Rough figures, taken from calculations and perturbed at random

Q: What does approximate DFT-HSE06 give for the complex formed by oxygen-site fluorine and oxygen-site nitrogen in c-In2O3?
A: The association energy for F_O^{•} + N_O^{•••} -> (F_O-N_O)^{••••} (positive means attraction) is -0.88 eV.

Q: What does approximate DFT-HSE06 give for Mg on In's site next to O on P's site in zinc-blende InP (F-43m)?
A: The association energy for neutral pair from neutral constituents (positive means attraction) is 2.69 eV.

Q: What does approximate DFT-HSE06 give for Si on Hf's site next to Zr on Hf's site in HfO2 (Pca21)?
A: The association energy for Si_Hf^{×} + Zr_Hf^{×} -> (Si_Hf-Zr_Hf)^{×} (positive means attraction) is 0.05 eV.

Q: What does approximate DFT-HSE06 give for the complex formed by arsenic-site carbon and a missing gallium atom in GaAs (remark: C_As–v_Ga(0) can rearrange into a lower defect; the host may rearrange around C_As–v_Ga(0); C_As–v_Ga can rearrange into a lower defect; v_Ga can rearrange into a lower defect)?
A: The association energy for neutral pair from neutral constituents (positive means attraction) is -0.27 eV.

Task: estimate the approximate DFT-HSE06 result for the complex formed by an arsenic substitutional and a sulfur substitutional in diamond (C) (remark: As_C–S_C(0) has rearranged away from the named sites; the host may rearrange around As_C–S_C(0)).
Answer: association energy for As_C^{×} + S_C^{×} -> (As_C-S_C)^{×} (positive means attraction) 3.08 eV

Task: estimate the approximate DFT-HSE06 result for the complex formed by carbon-site phosphorus and interstitial fluorine in 4H-SiC.
Answer: association energy for EF at the CBM (positive means attraction) 0.69 eV

Task: estimate the approximate DFT-HSE06 result for the complex formed by gallium-site aluminum and gallium-site beryllium in beta-Ga2O3 (C2/m, monoclinic).
Answer: association energy for Al_Ga^{×} + Be_Ga^{×} -> (Al_Ga-Be_Ga)^{×} (positive means attraction) -0.14 eV

Task: estimate the approximate DFT-HSE06 result for Be on Ga's site next to Zn on Ga's site in zinc-blende GaSb (F-43m).
Answer: association energy for EF at midgap (positive means attraction) -0.24 eV

Task: estimate the approximate DFT-HSE06 result for the complex formed by tin-site zinc and a missing oxygen atom in rutile SnO2.
Answer: association energy for Zn_Sn^{×} + v_O^{••} -> (Zn_Sn-v_O)^{••} (positive means attraction) 1.54 eV

Task: estimate the approximate DFT-HSE06 result for the complex formed by aluminum-site calcium and interstitial copper in corundum (Al2O3).
Answer: association energy for Ca_Al′ + Cu_i^{••} -> (Ca_Al-Cu_i)^{•} (positive means attraction) 1.3 eV

Task: estimate the approximate DFT-HSE06 result for the complex formed by a missing hafnium atom and interstitial hydrogen in HfSiO4 (I41/amd, tetragonal) (remark: the host may rearrange around v_Hf–H_i(+2); the host may rearrange around v_Hf(+1)).
Answer: association energy for v_Hf^{•} + H_i^{•} -> (v_Hf-H_i)^{••} (positive means attraction) 1.85 eV

Task: estimate the approximate DFT-HSE06 result for the complex formed by a boron antisite on the nitrogen site and boron-site silicon in h-BN (P63/mmc, hexagonal) (remark: B_N–Si_B(-3) may not be converged).
Answer: association energy for B_N′′ + Si_B′ -> (B_N-Si_B)′′′ (positive means attraction) -0.18 eV